Machine-learning estimates, not calculations

crystal & symmetry & system & method & remark & result \\
\hline
zinc-blende indium phosphide & F-43m & Zr diffusing interstitially, charge state 0 & ML-r²SCAN & - & migration barrier 1.39 eV \\
garnet YAG & Ia-3d & Sb diffusing interstitially, charge state +5 & ML-predicted HSE & - & migration barrier 1.96 eV \\
bixbyite scandium oxide & Ia-3 & Co diffusing interstitially, charge state +3 & estimated r²SCAN & - & migration barrier 1.94 eV \\
ZnTe & F-43m & Na on Zn's site next to interstitial Te & ML-predicted HSE & - & Eb (> 0 is attractive) for (Na_Zn–Te_i)^{0} formed from Na_Zn^{1-} + Te_i^{1+} 0.69 eV \\
monoclinic hafnium oxide & - & (Be_i–H_i) defect complex & ML-predicted HSE & - & Eb (> 0 is attractive) for (Be_i–H_i)^{3+} formed from Be_i^{2+} + H_i^{1+} -0.31 eV \\
h-boron nitride & P6_3/mmc & (La_B–Co_i) defect complex & ML-HSE & shallow levels aren't counted & E(2+/3+) - E_VBM 0.01 eV \\
baddeleyite (zirconia) & - & (P_O–Re_Zr) defect complex & ML-estimated HSE & - & Eb (> 0 is attractive) for (P_O–Re_Zr)^{3-} formed from P_O^{1-} + Re_Zr^{2-} 0.46 eV \\
α-germanium & - & (S_Ge–Li_i) defect complex & estimated HSE & - & Eb (> 0 is attractive) for EF at the VBM -0.13 eV \\